None of the values below was calculated or measured; each is a machine-learned estimate of what the named method would yield. Some random noise has been added.

Method: surrogate r2SCAN; property: segregation energy (best interface site versus semiconductor bulk, negative values favour pile-up); structure: the Hf0.6Mg0.4O1.6/Si(100) interface with an interstitial Fe atom (remark: an idealized interface; a learned potential made the glass); value: 0.2 eV.
If you need the sequential binding energy (energy with which the preformed neutral cluster holds one further neutral interstitial) for Ti at an interstitial site held at a vacancy with two S on neighbouring lattice sites in Si, surrogate HSE06 gives about 1.7 eV.
As for Cu(111)/corundum-type Al2O3(11-20) with 9.4 atoms of S per square nanometre between film and substrate (remark: this method failed a lab check: a work of adhesion's change between two substrates), the work of adhesion (energy per area to part the interface into relaxed surfaces, leaving the impurity where the energy is lower) with surrogate r2SCAN+rVV10 comes out at 0.42 J m-2.
If surrogate HSE06 is used for the rhenium-copper pair (Re_Al–Cu_i) in zinc-blende AlAs, the resulting E_b for neutral defects (energy released on pairing) is 0.8 eV.
The surrogate r2SCAN work of separation for the Bi(0001)/WO3(-101) junction incorporating an amount of O equivalent to 0.67 ML (remark: not checked against measurements) is 0.3 J m-2.
The binding energy (neutral defects, isolated defects minus complex) for a N dopant on a P site complexed with an O dopant on a P site (N_P–O_P) in zincblende GaP (No. 216), according to surrogate HSE06, is about 0.7 eV.
The binding energy of the complex (neutral defects, isolated defects minus complex) for the (P(O)–Agᵢ) defect complex in cubic Sc₂O₃ (Ia-3), according to surrogate HSE06, is 3.6 eV.
With surrogate HSE06, the interstitial trapping energy for the Ga3V cluster in α-Ge with a single Fe interstitial attached (remark: all defects neutral) is 2.6 eV.
